- YZn–InP(110) interface: ML-r2SCAN with HSE06 band edges (remark: this method failed a lab check) n-type SBH 0.15 eV
- NbPd3 on Ga2AsP(001): ML-r2SCAN with HSE06 band edges (remark: this method failed a lab check) n-type SBH 1.04 eV
- Gd–GaN(0001) interface: ML-r2SCAN with HSE06 band edges (remark: this method failed a lab check; 4f levels left out) n-type SBH 0.87 eV
- Ta5Sb4–Si(001) interface, with segregated Al: ML-r2SCAN with HSE06 band edges (remark: this method failed a lab check) n-type SBH 0.51 eV
- Pd2As–SiGe(001) interface: ML-r2SCAN with HSE06 band edges (remark: this method failed a lab check) n-type SBH 0.77 eV
- IrGe–3C-SiC(110) interface: ML-r2SCAN with HSE06 band edges (remark: this method failed a lab check) n-type SBH 0.75 eV
- Mo3Ga on Si(111), with segregated La: ML-r2SCAN with HSE06 band edges (remark: this method failed a lab check) n-type SBH 0.31 eV
- YZn–Si(001) interface, with segregated Al: ML-r2SCAN with HSE06 band edges (remark: this method failed a lab check) n-type SBH 0.21 eV
- ScPd–AlGaSb2(001) interface: ML-r2SCAN with HSE06 band edges (remark: this method failed a lab check) n-type SBH 0.29 eV
- AuCu3–β-Ga2O3(001) interface: ML-r2SCAN with HSE06 band edges (remark: this method failed a lab check) n-type SBH 1.34 eV
- HfRh3–SiGe(001) interface: ML-r2SCAN with HSE06 band edges (remark: this method failed a lab check) n-type SBH 0.72 eV
- AgZn–InP(001) interface: ML-r2SCAN with HSE06 band edges (remark: this method failed a lab check) n-type SBH 0.45 eV
- ErGa2–InAs(001) interface: ML-r2SCAN with HSE06 band edges (remark: this method failed a lab check; 4f levels left out) n-type SBH -0.57 eV
- CuGa2 on diamond(111): ML-r2SCAN with HSE06 band edges (remark: this method failed a lab check) n-type SBH 4.36 eV
- VIr3 on AlGaN2(000-1): ML-r2SCAN with HSE06 band edges (remark: this method failed a lab check) n-type SBH 2.10 eV
- Mo2B–Si(111) interface: ML-r2SCAN with HSE06 band edges (remark: this method failed a lab check) n-type SBH 0.50 eV
- VNi3 on Ge(111): ML-r2SCAN with HSE06 band edges (remark: this method failed a lab check) n-type SBH 0.60 eV
- TiN–Si(001) interface: ML-r2SCAN with HSE06 band edges (remark: this method failed a lab check) n-type SBH 0.59 eV
- YIr2–InGaAs2(110) interface: ML-r2SCAN with HSE06 band edges (remark: this method failed a lab check) n-type SBH -0.18 eV
- TaNi2Ga–3C-SiC(110) interface: ML-r2SCAN with HSE06 band edges (remark: this method failed a lab check) n-type SBH 0.64 eV
- ScRe2 on GaN(000-1): ML-r2SCAN with HSE06 band edges (remark: this method failed a lab check) n-type SBH 0.09 eV
- Hf2Si–GaN(0001) interface: ML-r2SCAN with HSE06 band edges (remark: this method failed a lab check) n-type SBH 0.49 eV
- NbB–GaN(10-10) interface: ML-r2SCAN with HSE06 band edges (remark: this method failed a lab check) n-type SBH 0.88 eV
- Sc5Sn3–Ga2AsP(001) interface: ML-r2SCAN with HSE06 band edges (remark: this method failed a lab check) n-type SBH 0.81 eV
- NbSn2–AlP(001) interface: ML-r2SCAN with HSE06 band edges (remark: this method failed a lab check) n-type SBH 0.74 eV
- PdTe2–GaN(0001) interface: ML-r2SCAN with HSE06 band edges (remark: this method failed a lab check) n-type SBH 0.38 eV
- CoGa3–Ge(111) interface: ML-r2SCAN with HSE06 band edges (remark: this method failed a lab check) n-type SBH 0.61 eV
- Nb2AlC–Si(111) interface, with segregated W: ML-r2SCAN with HSE06 band edges (remark: this method failed a lab check) n-type SBH 0.36 eV
- Ti3AlC2–AlGaN2(0001) interface: ML-r2SCAN with HSE06 band edges (remark: this method failed a lab check) n-type SBH 2.00 eV
- Os on SiGe(001): ML-r2SCAN with HSE06 band edges (remark: this method failed a lab check) n-type SBH 0.66 eV
- Sb on ZnO(000-1): ML-r2SCAN with HSE06 band edges (remark: this method failed a lab check) n-type SBH 0.73 eV
- Ta2Co–3C-SiC(110) interface: ML-r2SCAN with HSE06 band edges (remark: this method failed a lab check) n-type SBH 0.49 eV